All results below come from a machine-learned surrogate that estimates what the named method would give; none is a calculation or measurement. Some random noise has been added.

Applied to the RuAl(110)/MoB2(10-14) stack with magnesium at a dose of 8.6e14 cm^-2 between the layers (remark: not checked against measurements), ML-DFT (r2SCAN) gives the work of separation after relaxation as 2.3 J/m2.
If ML-r2SCAN+rVV10 is used for Cu(001) deposited over an amount of sulfur equivalent to 1/4 ML on V2C(111) (remark: this method has passed no lab check, and failed one on pairs that react), the resulting relaxed film-substrate work of separation is 1.52 J/m2.
For Pt(001) deposited over a sheet density of 8.3e14 chromium atoms per cm² on IrO2(100) (remark: not checked against measurements), we find the ML-DFT (r2SCAN) work of separation after relaxation to be 2.56 J/m2.
Checked the ML-DFT (r2SCAN) relaxed work of separation (cost per unit area of detaching the film, with the impurity on the more favourable face) for an interface holding an amount of silicon equivalent to 1.40 ML between Tl(0001) and Ti2N(110) (remark: not checked against measurements) and got 0.8 J/m2.
This section concerns the Sc(0001)/B-terminated ZrB2(0001) boundary decorated with 3.3 nitrogen atoms per square nanometre (remark: not checked against measurements), whose relaxed work of separation (impurity left on the energetically preferred surface) in ML-DFT (r2SCAN) is 5.9 J/m2.
For La2O3(0001) coated with Mo(110), with 5.6e14 atoms/cm² of carbon at the boundary (remark: not checked against measurements), the ML-DFT (r2SCAN) work of separation is 1.1 J/m2.
Using ML-DFT (r2SCAN), we find that the relaxed work of separation (impurity left on the energetically preferred surface) for Sb(0001) on rutile-type TiO2(110) with sulfur at an areal density of 4.2 nm^-2 between them (remark: not checked against measurements) is 0.2 J/m2.
Modelling an interface holding silicon at 2.1 atoms per nm² between Au(111) and zinc blende-type SiC(110) (remark: not checked against measurements) with ML-DFT (r2SCAN), one finds that the relaxed separation energy per unit area is about 1.81 J/m2.
The ML-r2SCAN+rVV10 value of the relaxed work of separation (cost per unit area of detaching the film, with the impurity on the more favourable face) for the interface between Mo(110) and C-terminated W2C(110) containing 0.25 ML of carbon (remark: this method has passed no lab check, and failed one on pairs that react) is about 3.89 J/m2.
With exchange and correlation described by ML-r2SCAN+rVV10, the relaxed film-substrate work of separation for Al-terminated V2AlC(0001) covered first with 2.0e14 atoms/cm² of fluorine and then with TiAl(101) (remark: this method has passed no lab check, and failed one on pairs that react) is 2.13 J/m2.
What does ML-r2SCAN+rVV10 give for the relaxed separation work of Ir(001)/CaF2(111) with fluorine at 0.53 monolayer coverage between film and substrate (remark: this method failed a lab check: a work of adhesion's change between two substrates)? 0.5 J/m2.
For the Sb(0001)/RuB2(110) junction incorporating an amount of magnesium equivalent to 1 ML (remark: not checked against measurements), we find the ML-DFT (r2SCAN) interfacial work of separation (both surfaces relaxed, impurity retained by the one that binds it more strongly) to be 0.9 J/m2.
Modelling the Ni(001)/β-gallia-type Ga2O3(010) junction incorporating nitrogen at 12.4 atoms per nm² (remark: not checked against measurements) with ML-DFT (r2SCAN), one finds that the work of separation (relaxed separated slabs minus the joined interface, per unit area, with the impurity on its preferred side) is about 0.15 J/m2.
The predicted relaxed interfacial work of separation for W(110) on LaAlO3(11-20) with 6.2 atoms/nm² of sulfur where the two meet (remark: not checked against measurements), using ML-DFT (r2SCAN), is about 0.0 J/m2.
The ML-r2SCAN+rVV10 data give the interfacial work of separation for Nb(110) on Ru-terminated RuSi(111) with zirconium impurities at 9.4e14 cm⁻² where the two meet (remark: this method has passed no lab check, and failed one on pairs that react) as about 3.4 J/m2.
